Machine-learning estimates, not calculations

- Ba(110)/WB(110) (α-MoB type) interface: surrogate r2SCAN+rVV10 (remark: this method has passed no lab check, and failed one on pairs that react) interface separation energy 2 J m⁻²
- MgAl2Se4(0001) (R-3m)/BaMg2P2(0001) (P-3m1) stack: surrogate r2SCAN+rVV10 work of separation per unit area 0.31 J m⁻²
- Ga(100) (Cmce)/Sr2NI(11-20) (R-3m) stack: surrogate r2SCAN+rVV10 (remark: this method failed a lab check: work of separation) work of separation per unit area 1.13 J m⁻²
- F-43m ZnSe(110) on I-42d ZnSnAs2(110): surrogate r2SCAN+rVV10 work of separation per unit area 1.23 J m⁻²
- P63/mcm Ta5N6(0001) on I4/mmm In(101): surrogate r2SCAN+rVV10 work of separation per unit area 2.1 J m⁻²
- C2/m TiO(20-1) on I4/mcm KN3(001): surrogate r2SCAN+rVV10 (remark: this method failed a lab check: work of separation) work of separation per unit area 1.08 J m⁻²
- MoTe2(001) (P21/m)/CaSO4(100) (Cmcm) stack: surrogate r2SCAN+rVV10 (remark: this method failed a lab check: work of separation) work of separation per unit area 0.24 J m⁻²
- TlI(001) (Cmcm)/Na2HgO2(110) (I4/mmm) stack: surrogate r2SCAN+rVV10 work of separation per unit area 0.5 J m⁻²
- InN(10-10) (P63mc)/AgAuF4(100) (I4/mcm) stack: surrogate r2SCAN+rVV10 work of separation per unit area 1.24 J m⁻²
- Rh(001) on Nb-ended NbB2(0001) (aluminium diboride structure): surrogate r2SCAN+rVV10 (remark: this method has passed no lab check, and failed one on pairs that react) interface separation energy 6.66 J m⁻²
- Ca(111)/Ti-terminated TiB2(0001) (aluminium diboride type) interface: surrogate r2SCAN+rVV10 (remark: this method has passed no lab check, and failed one on pairs that react) interface separation energy 2.21 J m⁻²
- P63/mmc Pt2B(0001) on Pm-3n W(110): surrogate r2SCAN+rVV10 work of separation per unit area 4.95 J m⁻²
- TbTe(100) (Fm-3m)/Mg3Nb6O11(01-12) (P-3m1) stack: surrogate r2SCAN+rVV10 (remark: this method failed a lab check: work of separation) work of separation per unit area 1.3 J m⁻²
- Pt3Ge(101) (I4/mcm)/YH2(111) (Fm-3m) stack: surrogate r2SCAN+rVV10 work of separation per unit area 2.83 J m⁻²
- Fm-3m DyH2(111) on Fm-3m KCl(100): surrogate r2SCAN+rVV10 (remark: this method failed a lab check: work of separation) work of separation per unit area 0.25 J m⁻²
- MnTiO3(01-12) (R-3)/FeP2(010) (Pnnm) stack: surrogate r2SCAN+rVV10 work of separation per unit area 1.35 J m⁻²
- C2/m AlNbO4(001) on I-42d CuInS2(101): surrogate r2SCAN+rVV10 work of separation per unit area 0.48 J m⁻²
- NbP(001) (I41md)/SrIn2O4(001) (Pnma) stack: surrogate r2SCAN+rVV10 (remark: this method failed a lab check: work of separation) work of separation per unit area 2.62 J m⁻²
- NiAs(10-11) (P63/mmc)/Au2O3(010) (Fdd2) stack: surrogate r2SCAN+rVV10 (remark: this method failed a lab check: work of separation) work of separation per unit area 2.59 J m⁻²
- CuAl2(110) (I4/mcm)/InGaAs2(001) (P-4m2) [zincblende (100)] stack: surrogate r2SCAN+rVV10 (remark: this method failed a lab check: work of separation) work of separation per unit area 1.22 J m⁻²
- Dy(10-11) (P63/mmc)/CoAl(110) (Pm-3m) stack: surrogate r2SCAN+rVV10 work of separation per unit area 3.17 J m⁻²
- Ag(110) (Fm-3m)/Fe3O4(100) (Fd-3m) stack: surrogate r2SCAN+rVV10 work of separation per unit area 1.27 J m⁻²
- Y4C5(110) (Pbam)/K2PtS2(001) (Immm) stack: surrogate r2SCAN+rVV10 (remark: this method failed a lab check: work of separation) work of separation per unit area 0.97 J m⁻²
- W2C(111) (Pbcn)/VNi3(001) (I4/mmm) stack: surrogate r2SCAN+rVV10 work of separation per unit area 5.12 J m⁻²